Estimated by a model fitted to DFT

β-Ga2O3, hafnium in place of one gallium atom paired with substitutional molybdenum on the gallium sublattice by surrogate HSE06 -> pair binding energy for a Fermi level at the conduction band's bottom 0.07 eV
β-Si3N4 (P63/m), O at a N site paired with a Fe interstitial by ML-predicted HSE06 -> defect-pair binding energy for O_N(0) + Fe_i(0) → O_N–Fe_i(0) 1.34 eV